Estimated by a model fitted to DFT

SiC, interstitial Mn atom in the 0 charge state, 3C by ML-estimated r2SCAN -> migration energy 2.39 eV